Rough figures, taken from calculations and perturbed at random

1. monoclinic HfO2, -3 state of N_i: approximate r2SCAN (remark: The r2SCAN search in 96 sites also met a path whose top is at only about 1.3 eV) migration barrier (within the (1 0 0) plane) 2.87 eV